Learned estimates of DFT results for materials that may not exist:

We ran ML-r²SCAN+rVV10 on bilayer Zn3In2S6 (remark: this method failed a lab check) and found that its work of separation is 0.50 J/m².

When bilayer V4Co2PdSe12 is calculated with ML-r²SCAN+rVV10 (remark: this method failed a lab check), the work of separation is 0.38 J/m².

When the BiSe₃ homobilayer is calculated with ML-r²SCAN+rVV10 (remark: this method failed a lab check), the work of separation is 0.34 J/m².

When bilayer GeSe2 is calculated with ML-r²SCAN+rVV10 (remark: this method failed a lab check), the work of separation is 0.26 J/m².

We ran ML-r²SCAN+rVV10 on the PbAs₂S₄ homobilayer (remark: this method failed a lab check) and found that its work of separation is 0.30 J/m².

When the SeCl₂ homobilayer is calculated with ML-r²SCAN+rVV10 (remark: this method failed a lab check), the work of separation is 0.21 J/m².

When bilayer SrHfBr6 is calculated with ML-r²SCAN+rVV10 (remark: this method failed a lab check), the work of separation is 0.22 J/m².

When the GeP₂Se₆ homobilayer is calculated with ML-r²SCAN+rVV10 (remark: this method failed a lab check), the work of separation is 0.27 J/m².

We ran ML-r²SCAN+rVV10 on the AuNiTe₄ homobilayer (remark: this method failed a lab check) and found that its work of separation is 0.58 J/m².

When the ZnNbS₃ homobilayer is calculated with ML-r²SCAN+rVV10 (remark: this method failed a lab check), the work of separation is 0.35 J/m².

We ran ML-r²SCAN+rVV10 on bilayer SbTe2O5(OH) (remark: this method failed a lab check) and found that its work of separation is 0.37 J/m².

We ran ML-r²SCAN+rVV10 on the MgIn₂Se₄ homobilayer (remark: this method failed a lab check) and found that its work of separation is 0.26 J/m².